These calculated values have been blurred a little, so none is exact

Within approximate HSE06, a nearest-neighbor pair of Ti in place of one Hf atom and Al replacing a Hf atom in HfO2 (space group Pca21) is found to have a binding energy (positive if they attract) (Al_Hf(0) + Ti_Hf(0) → Al_Hf–Ti_Hf(0)) of 0.29 eV.